A fitted model's guesses for possibly hypothetical materials (not calculations).

- Ni(111) [Fm3̄m]/RuAs₂(010) [Pnnm]: ML-r2SCAN+rVV10 with HSE06 band edges (remark: this method failed a lab check) electron barrier 0.0 eV
- NdCd(100) [Pm3̄m]/PrScO₃(100) [Pnma]: ML-r2SCAN+rVV10 with HSE06 band edges (remark: this method failed a lab check; 4f levels left out) electron barrier 1.4 eV